Machine-learning estimates, not calculations

Lutetium migration by the interstitial mechanism in CaF2 (Fm-3m) (fluorite-type, charge +1) was studied in surrogate r2SCAN, where its long-range migration barrier equals 1.74 eV.
The +1 state of I_i in SiO2 (P3221) (α-quartz) was studied in ML-estimated r2SCAN, where its rate-limiting migration barrier equals 0.53 eV.
Within estimated r2SCAN, Ga_Ta with a neighbouring V_Ta in Ta (bcc) is found to have an activation energy for migration of 0.9 eV.
Within ML-HSE06, Ta atom at an interstitial site carrying total charge +1 in WSe2 (bulk 2H) is found to have a migration enthalpy of 1.73 eV.
Within ML-predicted HSE06, the S-on-O substitution directly beside substitutional W on the Ga site in beta-Ga2O3 is found to have a binding energy associated with S_O(0) + W_Ga(+3) → S_O–W_Ga(+3) of -0.11 eV.
Within ML-predicted HSE06, the Cl_i-Mn_i complex in c-Si (remark: shallow levels aren't counted) is found to have a thermodynamic +2/+1 level above the valence band of 0.51 eV.
Hf on In's site next to Si on O's site in bixbyite In2O3 was studied in ML-estimated HSE06 (remark: shallow levels aren't counted), where its transition level for +5/+3 relative to the VBM equals 1.55 eV.
Lu replacing a Sr atom next to Na substituting for Sr in antiferrodistortive SrTiO3 was studied in estimated HSE06, where its binding energy for Lu_Sr(+1) + Na_Sr(-1) → Lu_Sr–Na_Sr(0) equals -0.13 eV.
A single Mg atom replacing Hf next to one Li atom in place of a host Hf atom in polar orthorhombic HfO2 was studied in ML-estimated HSE06, where its complex binding energy with E_F at the conduction band's bottom equals -0.82 eV.
Within ML-estimated HSE06, a vacancy of N next to interstitial Si in orthorhombic Si2N2O (remark: shallow levels aren't counted) is found to have a -2/-3 level, VBM-referenced of 6.49 eV.
A complex of the F_N substitutional defect and interstitial O at nearest-neighbour separation in wurtzite GaN (P63mc) was studied in ML-predicted HSE06 (remark: shallow levels aren't counted), where its +2/0 level relative to the VBM equals 0.79 eV.
Fe substituting for Be immediately neighbouring the Li_Be substitutional defect in wurtzite BeO was studied in ML-HSE06 (remark: shallow levels aren't counted), where its transition level for 0/-1 relative to the VBM equals 4.17 eV.
A single Nb atom replacing Y and a single B atom replacing Y on neighbouring sites in C-type Y2O3 was studied in ML-HSE06 (remark: shallow levels aren't counted), where its +3/+2 ionization level above the VBM equals 0.46 eV.
Si at a Mo site beside Ca on the Mo site in 2H-MoS2 (P63/mmc) was studied in ML-HSE06, where its energy lowering upon pairing, Ca_Mo(-1) + Si_Mo(0) → Ca_Mo–Si_Mo(-1) equals 1.06 eV.
A complex of an As_N substitution and As replacing a N atom in wurtzite AlN was studied in ML-predicted HSE06 (remark: shallow levels aren't counted), where its thermodynamic +2/+1 level above the valence band equals 1.8 eV.
Within surrogate HSE06, the first-neighbour pair formed by a single Li interstitial and Ca on the In sublattice in InGaZnO4 (P2/m) (an ordered alloy) (remark: shallow levels aren't counted) is found to have a +1/0 ionization level above the VBM of 0.12 eV.
Mobile interstitial Ba carrying total charge +2 in ZnO (wurtzite) was studied in ML-r2SCAN, where its migration barrier equals 0.74 eV.
Within ML-predicted r2SCAN, C interstitial with charge -2 in ZnTe (zinc-blende) is found to have a hopping barrier for long-range diffusion of 0.8 eV.
Mo migration by the interstitial mechanism in SiC (F-43m) (3C, charge +3) was studied in ML-estimated HSE06, where its kinetic barrier to long-range diffusion equals 2.82 eV.
Within estimated HSE06, Na at a Zr site next to a Sn_Zr substitution in monoclinic ZrO2 (P21/c) is found to have a fixed-charge binding energy for Na_Zr(-3) + Sn_Zr(-2) → Na_Zr–Sn_Zr(-5) of -0.8 eV.
Within ML-predicted HSE06, a Ga_Ge substitution paired with Lu at a Ge site in rutile GeO2 (P42/mnm) (remark: shallow levels aren't counted) is found to have a -1/-2 ionization level above the VBM of 1.21 eV.
The Y_In-Ni_i complex in zinc-blende InP was studied in estimated HSE06, where its binding energy (attraction positive) for Y_In(0) + Ni_i(+1) → Y_In–Ni_i(+1) equals 0.13 eV.
Within estimated r2SCAN, B_i in bcc Nb is found to have a migration enthalpy of 0.98 eV.
Within ML-r2SCAN, Sb migration by the interstitial mechanism in LiTaO3 (R3c) (rhombohedral, charge -1) is found to have a kinetic barrier to long-range diffusion of 0.75 eV.